CuW on amorphous Al2O3 was studied in ML-r²SCAN (remark: a learned potential made the glass), where its unrelaxed work of separation equals 1.41 J/m².

crystalline Zr3WC4 on amorphous ZrO2 was studied in ML-r²SCAN (remark: a learned potential made the glass), where its unrelaxed work of separation equals 2.01 J/m².

largely disordered Mg on top of Al2O3 was studied in ML-r²SCAN (remark: a learned potential made the glass), where its unrelaxed work of separation equals 1.93 J/m².

crystalline Mo3HfN4 on top of HfSiO4, with 7 O/nm² at the interface was studied in ML-r²SCAN (remark: a learned potential made the glass), where its unrelaxed work of separation equals 2.43 J/m².

Within ML-r²SCAN, largely disordered ScTc on top of ZrO2 (remark: a learned potential made the glass) is found to have an unrelaxed work of separation of 4.89 J/m².

crystalline AuTc on amorphous Al2O3 was studied in ML-r²SCAN (remark: a learned potential made the glass), where its unrelaxed work of separation equals 1.09 J/m².

Within ML-r²SCAN, crystalline Mo3NbN4 on top of Al2O3 (remark: a learned potential made the glass) is found to have an unrelaxed work of separation of 1.53 J/m².

Within ML-r²SCAN, BaRu on amorphous SiO2 (remark: a learned potential made the glass) is found to have an unrelaxed work of separation of 2.04 J/m².

Within ML-r²SCAN, Ba3Be on top of HfO2 (remark: a learned potential made the glass) is found to have an unrelaxed work of separation of 2.55 J/m².

Within ML-r²SCAN, Pd3Y on top of HfSiO4, with 7 O/nm² at the interface (remark: a learned potential made the glass) is found to have an unrelaxed work of separation of 2.58 J/m².

Within ML-r²SCAN, largely disordered AlLu on top of Al2O3 (remark: a learned potential made the glass) is found to have an unrelaxed work of separation of 3.55 J/m².

crystalline W3Ti on amorphous HfO2 was studied in ML-r²SCAN (remark: a learned potential made the glass), where its unrelaxed work of separation equals 3.39 J/m².

largely disordered PbTa on top of ZrO2 was studied in ML-r²SCAN (remark: a learned potential made the glass), where its unrelaxed work of separation equals 1.12 J/m².

Within ML-r²SCAN, AlPd on top of ZrO2 (remark: a learned potential made the glass) is found to have an unrelaxed work of separation of 1.76 J/m².

largely disordered Ni3Hf on top of Al2O3, with 4.5 O/nm² at the interface was studied in ML-r²SCAN (remark: a learned potential made the glass), where its unrelaxed work of separation equals 3.30 J/m².

crystalline CaTiN2 on top of HfO2, with 7 O/nm² at the interface was studied in ML-r²SCAN (remark: a learned potential made the glass), where its unrelaxed work of separation equals 3.54 J/m².

Pd3Ni on top of ZrO2, with 2 O/nm² at the interface was studied in ML-r²SCAN (remark: a learned potential made the glass), where its unrelaxed work of separation equals 2.01 J/m².

crystalline ScTiN2 on amorphous SiO2 was studied in ML-r²SCAN (remark: a learned potential made the glass), where its unrelaxed work of separation equals 0.94 J/m².

Zr3Lu on amorphous HfO2 was studied in ML-r²SCAN (remark: a learned potential made the glass), where its unrelaxed work of separation equals 3.76 J/m².

Cd3Pb on amorphous ZrO2 with 7 O/nm² between them was studied in ML-r²SCAN (remark: a learned potential made the glass), where its unrelaxed work of separation equals 3.05 J/m².

BaV on top of Al2O3 was studied in ML-r²SCAN (remark: a learned potential made the glass), where its unrelaxed work of separation equals 2.27 J/m².

Within ML-r²SCAN, AlY on top of SiO2 (remark: a learned potential made the glass) is found to have an unrelaxed work of separation of 2.35 J/m².

Within ML-r²SCAN, Ta3W on top of ZrO2, with 4.5 O/nm² at the interface (remark: a learned potential made the glass) is found to have an unrelaxed work of separation of 3.67 J/m².

Within ML-r²SCAN, largely disordered La3Pt on top of HfO2 (remark: a learned potential made the glass) is found to have an unrelaxed work of separation of 3.60 J/m².